Surrogate-model predictions for known or invented materials.

Calculations on the (2 1 1) Cu9Mg4Be3Ge4Se20 surface (space group I-4) with ML-RPBE yield an E_ads(H) from RPBE of -0.3 eV.

Calculations on Sn vacancy in Ta2RuPtSn2 (space group I-42d) with ML-DD-RSH-CAM (remark: further charges may be stable) yield a trap level Et − Ev (-1/0) of 0.8 eV.

Calculations on RuSF2 (space group C2/c) with ML-r²SCAN yield a compression modulus of 49 GPa.

With ML-r²SCAN, we obtain for amorphous As53Mg34Al13 oxide (remark: a learned potential made the glass) an energy of formation of -2.4 eV atom⁻¹.

Calculations on Os (0001) on Hf-terminated SrHfO3 (010) (orthorhombic perovskite structure) with ML-r2SCAN+rVV10 (remark: this method failed a lab check) yield a work of separation W_sep of 1.6 J/m2.

Calculations on amorphous (Al2O3)0.2(SiO2)0.388(HfO2)0.362(B2O3)0.05 with ML-r²SCAN (remark: a learned potential made the glass) yield a zero-frequency dielectric constant of 9.

Calculations on the (114) surface of InGaSbP (space group P-1) with ML-r2SCAN+rVV10 yield a γ_surf of 0.7 J/m2.

With ML-r2SCAN+rVV10, we obtain for amorphous Co50Si36Ba14 oxide (remark: a learned potential made the glass) a formation energy E_f of -2.5 eV atom⁻¹.